# Output of a DFT surrogate for possibly hypothetical materials (not calculations)

Within ML-r²SCAN, the (100) surface of BaTm2S4 [Pnma] (remark: 4f levels left out) is found to have an ionisation energy of 4.49 eV.

Fe3Co2Be [P4/mmm] was studied in ML-r²SCAN, where its plasma frequency equals 5.88 eV.

B6Ho [Pm-3m] was studied in ML-r²SCAN, where its plasma frequency equals 6.06 eV.

An isolated Si solute atom in Fe [C2/m] was studied in ML-r2SCAN+rVV10, where its solution energy E_sol (elemental solute reference) equals -0.89 eV.